{"compound": "junction between Ge and AlAsP (P fraction 0.1875) on a (001) GaAs substrate", "method": "ML-HSE06 + SOC", "remark": "this method failed a lab check", "conduction band step from Ge to AlAs0.8125P0.1875 [eV]": -0.12}
{"compound": "RaPtO3", "space_group": "P63mc, no. 186", "method": "ML-r2SCAN", "formation energy [eV atom⁻¹]": -1.66}